# Machine-learning estimates for possibly hypothetical materials

ML-r²SCAN, quasi-harmonic to first order run on B2 Ga3 Ge2 Sc2 in P2/m finished: mean linear thermal expansion coefficient at room temperature from r2SCAN = 12 ppm/K
ML-r2SCAN meta-GGA run on Cu1 S2 Zn1 in I-42d finished: mean linear CTE at room temperature = 8 ppm/K
ML-r²SCAN, quasi-harmonic to first order run on Ir2 Li4 Zn1 in Cmcm finished: mean linear thermal expansion coefficient at room temperature from r2SCAN = 21 ppm/K
ML-r2SCAN meta-GGA run on LiAlSi3O8 in P-1 finished: mean linear CTE at room temperature = 5 ppm/K
ML-r²SCAN, quasi-harmonic to first order run on Ba4Al3Ga3O13 in R32 finished: mean linear thermal expansion coefficient at room temperature from r2SCAN = 6 ppm/K
ML-r2SCAN meta-GGA run on Ca1 Eu4 O5 in I4/m finished: mean linear CTE at room temperature = 13 ppm/K
ML-r2SCAN meta-GGA run on Al1 Ga2 Ti1 in I-4m2 finished: mean linear CTE at room temperature = 12 ppm/K
ML-r2SCAN meta-GGA run on Be1 Ge1 O7 Si1 Sr2 in C2/c finished: mean linear CTE at room temperature = 8 ppm/K
ML-r2SCAN meta-GGA run on Ga1 Se8 Zr4 in R-3m finished: mean linear CTE at room temperature = 18 ppm/K
ML-r²SCAN, quasi-harmonic to first order run on Cu3 O8 Re1 Rh4 in P-4n2 finished: mean linear thermal expansion coefficient at room temperature from r2SCAN = 4 ppm/K
ML-r²SCAN+rVV10, quasi-harmonic to first order run on Ce3 Sb1 Te2 in R-3m finished: mean linear thermal expansion coefficient at room temperature from r2SCAN = 10 ppm/K
ML-r²SCAN, quasi-harmonic to first order run on V2CdN in Pmmn finished: mean linear thermal expansion coefficient at room temperature from r2SCAN = 10 ppm/K
ML-r2SCAN meta-GGA run on ordered ZrTe0.6Se0.4 in P3 finished: mean linear CTE at room temperature = 10 ppm/K
ML-r2SCAN meta-GGA run on Sb2 Si1 in Pa-3 finished: mean linear CTE at room temperature = 11 ppm/K
ML-r2SCAN meta-GGA run on Li4Mg3CdAsP3 in P-1 finished: mean linear CTE at room temperature = 17 ppm/K
ML-r²SCAN, quasi-harmonic to first order run on Sb16Se7 in I-43m finished: mean linear thermal expansion coefficient at room temperature from r2SCAN = 14 ppm/K
ML-r²SCAN, quasi-harmonic to first order run on Co2 Cu1 In1 Sc1 Sn2 Ta2 in P3m1 finished: mean linear thermal expansion coefficient at room temperature from r2SCAN = 8 ppm/K
ML-r²SCAN, quasi-harmonic to first order run on PdSe (palladium(II) selenide) in P63/mmc finished: mean linear thermal expansion coefficient at room temperature from r2SCAN = 13 ppm/K
ML-r2SCAN meta-GGA run on As2 Be1 Sn1 in I-42d finished: mean linear CTE at room temperature = 6 ppm/K
ML-r²SCAN, quasi-harmonic to first order run on Hf1 O6 Sn2 in P-31m finished: mean linear thermal expansion coefficient at room temperature from r2SCAN = 4 ppm/K
ML-r2SCAN meta-GGA run on ScPt5Sb in P4/mmm finished: mean linear CTE at room temperature = 9 ppm/K
ML-r2SCAN meta-GGA run on H22C15S3N2O8 in P-1 finished: mean linear CTE at room temperature = 23 ppm/K
ML-r²SCAN, quasi-harmonic to first order run on Y3ScNb4C8 in R-3m finished: mean linear thermal expansion coefficient at room temperature from r2SCAN = 8 ppm/K
ML-r2SCAN meta-GGA run on O6 S1 Sr3 in Cmc21 finished: mean linear CTE at room temperature = 15 ppm/K